1. Fr3Rb9Ni4Pd8 (P1): ML-r²SCAN shifted to the HSE06 gap+SOC real refractive index (589 nm) 2.9
2. Mn2SrAsN (I4mm, No. 107): ML-r²SCAN shifted to the HSE06 gap real refractive index (589 nm) 3.8
3. Au3KFr2F12 (C2/c, No. 15): ML-r²SCAN+U shifted to the HSE06 gap real refractive index (589 nm) 1.6
4. SrFe2Se4O12 (P1, No. 1): ML-r²SCAN+U shifted to the HSE06 gap real refractive index (589 nm) 2.0